Learned estimates of DFT results for real and hypothetical materials (not first-principles results).

Calculations on monolayer TiS₃ in contact with As(0001) with ML-r²SCAN+rVV10 with HSE06 band edges (remark: this method failed a lab check) yield an n-type barrier height of 0.3 eV.

Calculations on amorphous Fe50Ga40Si10 oxide with ML-DFT (r2SCAN) (remark: a learned potential made the glass) yield a static k value of 12.

Calculations on rhombohedral terbium scandate (space group R3c) with ML-DFT (r2SCAN) yield a mean κ_lat at 300 K with no phonon–isotope scattering (r2SCAN phonon BTE) of 8 W/mK.

With ML-r²SCAN+rVV10, we obtain for orthorhombic PtBi₇TiLa₂O₁₈ (space group P2₁2₁2₁) a valence-band hole effective mass of 6 m₀.